# Estimates from a network trained on simulations (not calculations)

| Formula | Symmetry | Functional | Reflectance (dip in reflectance) [%] |
|---|---|---|---|
| Ba2Gd3Sn | Imm2 | ML-r2SCAN | 40.4 |
| rhombohedral Fe₄Co₃Ni₂Bi₃C₃ | R-3m | ML-r2SCAN | 46.9 |
| tetragonal Ca₅Mg₄Cu | P4/mmm | ML-r2SCAN | 53.9 |
| orthorhombic AgRuO₃ | Pmmm | ML-r2SCAN | 25.4 |
| hexagonal HfGeAs₂ | P-6m2 | ML-r2SCAN | 47.3 |
| Cu8Sn3O | P-31m | ML-r2SCAN | 58.9 |
| tetragonal Rb₃Ti₃Ga₂Te₈Au₅O₃ | P4mm | ML-r2SCAN+rVV10 | 28.9 |
| LaTaBe4 | P6/mmm | ML-r2SCAN | 51.2 |
| tetragonal BaZr₂GaC | I4mm | ML-r2SCAN | 39.5 |
| PdCuNb2 | P4/mmm | ML-r2SCAN | 46.6 |
| cubic NaBi₃S₄ | Pm-3m | ML-r2SCAN+rVV10 | 28.1 |
| Ba2Ti3CuAl4 | P-4m2 | ML-r2SCAN | 46.1 |
| monoclinic ScNi₃Ge₂ | C2/m | ML-r2SCAN | 42.8 |
| monoclinic Sc₄GeAsTe₂ | P2/m | ML-r2SCAN | 35.3 |
| tetragonal Ni₂MnInGe | P4/mmm | ML-r2SCAN | 43.2 |
| tetragonal BaRhGe | P4/nmm | ML-r2SCAN+rVV10 | 32.6 |
| Ca2Cu4ZnAs3 | P-4m2 | ML-r2SCAN | 37.6 |
| rhombohedral BaSr₂Ag₂Sn₂ | R-3m | ML-r2SCAN | 39.7 |
| trigonal MgNb₃Co₈ | P3m1 | ML-r2SCAN | 55.2 |
| monoclinic La₇YHf₈Fe₁₆ | C2/m | ML-r2SCAN | 51.2 |
| monoclinic Sr₂Ru₂CP₂ | C2/m | ML-r2SCAN | 37.2 |
| hexagonal Sc₃Ta₃CoAs₂ | P6/mmm | ML-r2SCAN | 44.5 |
| monoclinic Ba₃RhCu | C2/m | ML-r2SCAN | 42.2 |
| orthorhombic Ca₄CoSn₃ | Pmm2 | ML-r2SCAN | 40.9 |